BiAl0.5Sc0.5O3/Ba0.5Sr0.5Hf0.25Ti0.75O3 on SrSn0.75Ti0.25O3(001) was studied in an ML model of a dielectric-dependent hybrid + spin-orbit coupling (remark: this method failed a lab check), where its barrier height for electrons going from BiAl₀.₅Sc₀.₅O₃ to Ba₀.₅Sr₀.₅Hf₀.₂₅Ti₀.₇₅O₃ equals -0.4 eV.
SrTi₀.₂₅Ge₀.₇₅O₃/NaSbO₃, (001) orientation, at the in-plane lattice constant of SrTiO₃ was studied in an ML model of a dielectric-dependent hybrid + spin-orbit coupling (remark: this method failed a lab check), where its barrier height for electrons going from SrTi₀.₂₅Ge₀.₇₅O₃ to NaSbO₃ equals -1.8 eV.
Within an ML model of a dielectric-dependent hybrid + spin-orbit coupling, La₀.₅Bi₀.₅Al₀.₂₅Sc₀.₇₅O₃/KTa₀.₇₅Nb₀.₂₅O₃, (001) orientation, at the in-plane lattice constant of SrTiO₃ (remark: this method failed a lab check) is found to have a barrier height for electrons going from La₀.₅Bi₀.₅Al₀.₂₅Sc₀.₇₅O₃ to KTa₀.₇₅Nb₀.₂₅O₃ of -1.2 eV.
Within an ML model of a dielectric-dependent hybrid + spin-orbit coupling, PbHfO₃/SrZrO₃, (001) orientation, at the in-plane lattice constant of CaHfO₃ (remark: this method failed a lab check) is found to have a barrier height for electrons going from PbHfO₃ to SrZrO₃ of 1.4 eV.